Predictions of a model fitted to DFT for materials that may not exist

Calculations on NaBePO4 (#33) with ML-r2SCAN yield an electron band mass of 0.6 m_0. Calculations on AgMgGaS3 (#14) with ML-HSEsol yield an ion-clamped dielectric constant of 4.8.